Estimated by a model fitted to DFT

Task: estimate the surrogate HSE06 result for the complex formed by a substitutional Mo impurity at the C site and a substitutional vanadium impurity at the Si site in 4H-SiC [No. 186].
Answer: binding energy (positive if they attract) (between neutral defects) 1.82 eV

Q: What does surrogate HSE06 give for the Nb–vacancy complex (NbGa–VGa) in InGaZnO4 [No. 10] (ordered alloy)?
A: The binding energy (positive if they attract) (Nb_Ga(+2) + v_Ga(0) → Nb_Ga–v_Ga(+2)) is 0.82 eV.

Q: What does ML-HSE06 give for the Cd–Li complex (CdIn–LiIn) in InP?
A: The binding energy (positive if they attract) (between neutral defects) is 0.57 eV.

Task: estimate the estimated HSE06 result for Sb on Si's site next to interstitial C in β-Si3N4 [P63/m].
Answer: binding energy (positive if they attract) (Fermi level at mid-gap) 0.75 eV

Q: What does surrogate HSE06 give for interstitial In next to interstitial Mn in bixbyite In2O3 [Ia-3]?
A: The binding energy (positive if they attract) (Fermi level at mid-gap) is -1.36 eV.

Task: estimate the surrogate HSE06 result for Al on Mg's site next to La on Mg's site in MgO [Fm-3m].
Answer: binding energy (positive if they attract) (Al_Mg(+1) + La_Mg(+1) + e⁻ → Al_Mg–La_Mg(+1)) -0.07 eV

Q: What does surrogate HSE06 give for Al on La's site next to C on La's site in hexagonal La2O3 [P-3m1]?
A: The binding energy (positive if they attract) (Al_La(0) + C_La(-3) → Al_La–C_La(-3)) is 0.55 eV.

Task: estimate the ML-predicted HSE06 result for the Be–Te complex (BeHf–TeO) in HfZrO4 [No. 7] (ordered alloy).
Answer: binding energy (positive if they attract) (Be_Hf(0) + Te_O(+4) → Be_Hf–Te_O(+4)) 5.46 eV

Q: What does ML-predicted HSE06 give for the S–Sr complex (SO–SrZr) in monoclinic ZrO2?
A: The binding energy (positive if they attract) (S_O(+4) + Sr_Zr(0) → S_O–Sr_Zr(+4)) is 2.93 eV.

Q: What does surrogate HSE06 give for Re on Ga's site next to S on N's site in wurtzite GaN [P63mc]?
A: The binding energy (positive if they attract) (Re_Ga(+1) + S_N(+1) → Re_Ga–S_N(+2)) is -0.47 eV.

Q: What does ML-HSE06 give for the Y–Li complex (Y_Si–Li_i) in α-quartz SiO2 [No. 154]?
A: The binding energy (positive if they attract) (Y_Si(0) + Li_i(+1) → Y_Si–Li_i(+1)) is 0.72 eV.

Q: What does estimated HSE06 give for the La–Li complex (LaSi–LiZr) in ZrSiO4 [No. 141]?
A: The binding energy (positive if they attract) (between neutral defects) is 2.79 eV.

Q: What does ML-estimated HSE06 give for Lu on Ga's site next to Mg on Ga's site in zinc-blende GaP [F-43m]?
A: The binding energy (positive if they attract) (between neutral defects) is 0.01 eV.

Q: What does surrogate HSE06 give for B on Ge's site next to O on Ge's site in diamond-cubic Ge [Fd-3m]?
A: The binding energy (positive if they attract) (B_Ge(-1) + O_Ge(+1) → B_Ge–O_Ge(0)) is 0.4 eV.

Task: estimate the surrogate HSE06 result for interstitial F next to interstitial Li in diamond cubic Si [Fd-3m].
Answer: binding energy (positive if they attract) (F_i(-1) + Li_i(+1) → F_i–Li_i(0)) 0.89 eV

Q: What does ML-HSE06 give for the N–vacancy complex (NAs–VB) in cubic BAs [No. 216]?
A: The binding energy (positive if they attract) (N_As(0) + v_B(0) → N_As–v_B(0)) is 0.79 eV.